CrLaO8TeY (Pc, monoclinic) by ML-r2SCAN shifted to the HSE06 gap → Δn(589 nm) 0.102
CaGe4Ir4Sn2 (I-42m, tetragonal) by ML-r²SCAN → lowest plasmon energy 17.9 eV
Al6Bi2Sc27Te32Y9 (P21/m, monoclinic) by ML-r2SCAN+rVV10 → ε_2^inter(2 eV) 8.0
C3Ti2 (Cmcm, orthorhombic) by ML-r²SCAN → frequency of the highest phonon mode 1170 cm-1
Ag6CaLa2 (P6/mmm, hexagonal) by ML-r²SCAN → C13 38 GPa
(01-12) ordered Ge0.625Si0.375O2 surface (P3121, trigonal) by ML-r²SCAN → energy of occupied surface states above the valence band maximum 0.96 eV
O6Se2Ti (Pa-3, cubic) by ML-r2SCAN+rVV10 → density-of-states mass of conduction electrons 2.8 mₑ
Hf11N16Sn (P-4, tetragonal) by ML-r²SCAN → magnetic moment per atom 0.000 μB/atom
Bi2S4Sr (C2/m, monoclinic) by ML-r²SCAN → mean longitudinal optical phonon energy 27.2 meV
Ba2MgReO6 (Fm-3m) by ML-r²SCAN → ratio of bulk to shear moduli (K/G) 1.89
GePtS4Zn (P-1, triclinic) by ML-r2SCAN+rVV10 and r2SCAN → Frohlich constant for electrons 0.55
MnNi8Pt6 (P21, monoclinic) by ML-r²SCAN → daylight transmittance of a 10 nm film 19.3 %
GeO7W2 (P2/c, monoclinic) by ML-r²SCAN → specific isochoric heat capacity c_v at T = 298 K 0.336 kJ/(kg K)
CdGaI4 (I-4, tetragonal), temperature: 300 K by ML-r2SCAN+rVV10 → lattice contribution to the thermal conductivity 0.37 W/m-K
Ca2Ge4MgPt3 (P-4m2, tetragonal) by ML-r²SCAN → ε_2^inter(2 eV) 9.9
YTl (Pm-3m) by ML-r²SCAN → universal elastic anisotropy (A_U) 4.1